Approximate values: calculated results with some random noise added.

The approximate r²SCAN prediction for the peak energy of the highest guest-atom jump of diffusion of magnesium-site zinc via magnesium vacancies in MgO (magnesium oxide) (Fm-3m, No. 225, rock-salt, charge state -2) (remark: 1 of the search's elastic bands or relaxations gave no result, which could hide a lower path) is about 0.82 eV.
The approximate HSE result for the site-energy difference ΔE (In0.25Ga0.75N interior − GaN interior) of O incorporated on the N sublattice at the In0.25Ga0.75N-on-GaN(0001) interface (2.85×10¹⁴ per cm²) is -0.6 eV.
The approximate HSE data give the binding energy E_b (Fermi level in the middle of the gap, > 0 is attractive) for Al on Si's site next to O on N's site in Si2N2O (Cmc21) as about 1.68 eV.
If approximate r2SCAN+rVV10 with HSE06 band edges is used for the GeSe/HgI2 vdW heterojunction, the resulting CBM of the top layer relative to the bottom layer is about 0.57 eV.
Next is As for Ge in plane 4 (site 3, with 1 Ge and 3 Si as neighbours) at a contact of amorphous Ti0.50(Si,Ge)0.50 on Si0.5Ge0.5, sample 2, where approximate r2SCAN (Ansatz, on VASP's structure) puts the E_seg relative to the bulk at about -0.64 eV.
Applied to the crystalline VW/Al2O3 interface (remark: a learned potential made the glass), approximate r²SCAN gives the rigid work of separation as about 2.44 J m-2.
Note that the approximate HSE binding energy E_b (neutral pair from neutral constituents, > 0 is attractive) for a nearest-neighbor C_{O}–Mg_{Hf} pair in HfO2 (hafnium oxide) (Pca21, No. 29) (remark: the host may rearrange around Mg_Hf(0)) is 5.32 eV.
